Estimates for ideal, clean interfaces

Task: estimate the ML-r2SCAN+rVV10 result for VB(010)/ThSiO4(110) (remark: this method failed a lab check: work of separation).
Answer: ideal work of separation 1.78 J/m2

Q: What does ML-r2SCAN+rVV10 give for HoS(100)/WO3(001) (remark: this method failed a lab check: work of separation)?
A: The ideal work of separation is 1.52 J/m2.

Task: estimate the ML-r2SCAN+rVV10 result for GdSb(100)/Cu(100).
Answer: ideal work of separation 1.87 J/m2

Q: What does ML-r2SCAN+rVV10 give for I4/mmm WSi2(001) on Fm-3m Rb2Te(111) (remark: this method failed a lab check: work of separation)?
A: The ideal work of separation is 0.44 J/m2.

Task: estimate the ML-r2SCAN+rVV10 result for Ni3Sn4(001)/PdAs2(100).
Answer: ideal work of separation 1.64 J/m2

Task: estimate the ML-r2SCAN+rVV10 result for PbClF(001)/SrO(100).
Answer: ideal work of separation 0.34 J/m2

Task: estimate the ML-r2SCAN+rVV10 result for Y2C3(100)/AlInP2(001) [zincblende (100)] (remark: this method failed a lab check: work of separation).
Answer: ideal work of separation 2.18 J/m2

Task: estimate the ML-r2SCAN+rVV10 result for Cr(110)/HfC(100).
Answer: ideal work of separation 3.18 J/m2

Task: estimate the ML-r2SCAN+rVV10 result for Pnma SrNbO3(100) on I4/mmm WSi2(001).
Answer: ideal work of separation 2.63 J/m2

Task: estimate the ML-r2SCAN+rVV10 result for Sn(110)/NbAu2(11-20).
Answer: ideal work of separation 2.32 J/m2

Q: What does ML-r2SCAN+rVV10 give for MgAu(111)/hexagonal CdS(10-10) (remark: this method failed a lab check: work of separation)?
A: The ideal work of separation is 1.04 J/m2.

Task: estimate the ML-r2SCAN+rVV10 result for Cu6Sn5(100)/La2Pd2O5(111) (remark: this method failed a lab check: work of separation).
Answer: ideal work of separation 1.67 J/m2

Task: estimate the ML-r2SCAN+rVV10 result for tetragonal MoO2(100)/NiSi2(110).
Answer: ideal work of separation 1.34 J/m2

Q: What does ML-r2SCAN+rVV10 give for HoTl(110)/CaTiO3(100) (remark: this method failed a lab check: work of separation)?
A: The ideal work of separation is 2.14 J/m2.

Task: estimate the ML-r2SCAN+rVV10 result for Bi(0001)/Cs2P3(001) (remark: this method failed a lab check: work of separation).
Answer: ideal work of separation 0.23 J/m2

Q: What does ML-r2SCAN+rVV10 give for Zn2SnO4(010) [spinel (110)]/BaBiO3(111)?
A: The ideal work of separation is 1.7 J/m2.

Q: What does ML-r2SCAN+rVV10 give for the Re(0001)/tetragonal zirconia-structured ZrO2(101) interface (remark: this method failed a lab check: a work of adhesion's change between two substrates)?
A: The ideal work of separation is 1.61 J/m2.

Q: What does ML-r2SCAN+rVV10 give for Ti9Se2(010)/Ti3AlN(110)?
A: The ideal work of separation is 3.2 J/m2.

Q: What does ML-r2SCAN+rVV10 give for Sc5Ge3(0001)/TaB2(0001)?
A: The ideal work of separation is 3.59 J/m2.

Q: What does ML-r2SCAN+rVV10 give for Pm-3m LaPb3(100) on Fm-3m ThGe(100)?
A: The ideal work of separation is 1.44 J/m2.

Task: estimate the ML-r2SCAN+rVV10 result for Hf(10-10)/MgH2(110) (remark: this method failed a lab check: work of separation).
Answer: ideal work of separation 2.42 J/m2

Q: What does ML-r2SCAN+rVV10 give for R-3c LaAlO3(01-12) on Pnma NdScO3(100)?
A: The ideal work of separation is 1.63 J/m2.

Task: estimate the ML-r2SCAN+rVV10 result for YGa2(10-11)/Co2MnSi(110).
Answer: ideal work of separation 2.79 J/m2

Task: estimate the ML-r2SCAN+rVV10 result for NdPt2(100)/Pd7Se4(010).
Answer: ideal work of separation 2.92 J/m2

Task: estimate the ML-r2SCAN+rVV10 result for TiAl3(101)/PrHg(111).
Answer: ideal work of separation 2.47 J/m2

Task: estimate the ML-r2SCAN+rVV10 result for the Zr(0001)/ScN(001) interface (remark: this method failed its lab check).
Answer: ideal work of separation 2.27 J/m2

Q: What does ML-r2SCAN+rVV10 give for HfIr3(111)/MnIr(112)?
A: The ideal work of separation is 4.57 J/m2.

Task: estimate the ML-r2SCAN+rVV10 result for MgCu2(100)/Ir(100).
Answer: ideal work of separation 4.49 J/m2

Task: estimate the ML-r2SCAN+rVV10 result for Cr(100)/BaSnO3(100) (remark: this method failed a lab check: work of separation).
Answer: ideal work of separation 2.86 J/m2

Task: estimate the ML-r2SCAN+rVV10 result for Mg(0001) on VSi-ended V3Si(001) (A15 structure) (remark: this method has passed no lab check, and failed one on pairs that react).
Answer: ideal work of separation 2.2 J/m2

Task: estimate the ML-r2SCAN+rVV10 result for ScPd3(100)/YSe(100).
Answer: ideal work of separation 2.53 J/m2

Task: estimate the ML-r2SCAN+rVV10 result for P42/mnm MgSb2O6(001) on R-3m AgScO2(01-12).
Answer: ideal work of separation 1.82 J/m2